We used a machine-learned model to estimate what the named method would give for every value below; these are not calculations or measurements. Some random noise has been added.

For the binding energy (neutral pair from neutral constituents, energy released on pairing) of a complex of Re substituting for Hf and Be substituting for Hf (Re_Hf–Be_Hf) in HfSiO4 (I41/amd, No. 141), ML-predicted HSE06 yields about 2.78 eV.
For a complex of a Si vacancy and O-site Cl in zircon (ZrSiO4), we find the ML-predicted HSE06 E_b for neutral defects (isolated defects minus complex) to be about 8.5 eV.
Within ML-predicted r2SCAN+rVV10, the interfacial work of separation (both surfaces relaxed, impurity retained by the one that binds it more strongly) for the interface between Cu (001) and Ti-terminated TiB<sub>2</sub> (0001) (aluminium diboride type) containing C at a coverage of 0.17 ML (remark: this method has passed no lab check, and failed one on pairs that react) comes to 4.3 J m-2.
When a vacancy whose nearest neighbours include two Ge and two S in diamond cubic silicon is treated with ML-predicted HSE06, the total complex binding energy (summed formation energies of the neutral constituents minus that of the neutral cluster) is 6.4 eV.
System: the Se-Bi pair (Se_{Si}–Bi_{Si}) in zincblende SiGe (F-43m, alloy in an ordered configuration); functional: ML-predicted HSE06; binding energy (isolated defects minus complex) for neutral defects: about 0.77 eV.
This section concerns an extra Au atom between lattice sites attached to a dopant-vacancy complex of composition GaV in Si (remark: all defects neutral), whose interstitial trapping energy in ML-predicted HSE06 is 5.42 eV.
For the interface between Pt (001) and WO<sub>3</sub> (001) (monoclinic tungsten trioxide type) containing S at a dose of 9.2e14 cm^-2 (remark: this method failed a lab check: a work of adhesion's change between two substrates), ML-predicted r2SCAN+rVV10 gives the relaxed separation work (lower of the values for leaving the impurity on the film or on the substrate) as about 0.29 J m-2.
Q: What is the ML-predicted HSE06 pairing energy (isolated neutral defects minus neutral pair, positive if bound) for an extra Ni atom on the monolayer as a nearest neighbour of one Mn atom adsorbed on the sheet in single-layer WS<sub>2</sub>? A: about 2.0 eV.
In ML-predicted r2SCAN+rVV10, the interfacial work of separation (both surfaces relaxed, impurity retained by the one that binds it more strongly) associated with the TiN (001)/TaN (10-11) (ε-TaN structure) boundary decorated with 3.6 atoms of C per square nanometre (remark: this method has passed no lab check, and failed one on pairs that react) is 2.53 J m-2.
The ML-predicted HSE06 prediction for the binding energy (neutral defects, > 0 is attractive) of a defect pair of nickel at an interstitial site and nickel replacing cadmium in zinc-blende cadmium telluride (F4̄3m) is about 1.3 eV.
What does ML-predicted HSE06 give for the binding energy (neutral pair from neutral constituents, > 0 is attractive) of lanthanum at the germanium position adjacent to bismuth at the germanium position in zinc blende Si0.5Ge0.5 (F-43m, #216, ordered alloy structure)? 1.4 eV.
The total neutral-cluster binding energy that ML-predicted HSE06 assigns to the vacancy-centred Ga2In2V cluster in diamond-cubic Ge (Fd-3m) is 3.4 eV.
